Estimates, from a fitted model

Each compound, then its ML-estimated formation enthalpy [eV per atom]
FeCs₂SiS₄ = -1.22
NaInHgO₃ = -1.41
SrTaSb₂ [R3̄m] = -0.67
PrY(FeO₃)₂ = -2.83
Rb₃Ba₄Re₃Ti₂O₂₀ = -2.60
Zn3Fe2(SiO4)3 = -2.41
Sr₃ZnSi₂O₈ = -3.16
RhOs₄ = -0.02